# Surrogate-model predictions for real and hypothetical materials (not simulated directly)

Compound & Symmetry & System & Theory & HSE06 adsorption energy of H [eV] \\
\hline
Mn3SnIn2 & P63/mmc & (10-12) surface & an ML model of the study of adsorption in HSE06 (starting from r2SCAN's structures) & -0.4 \\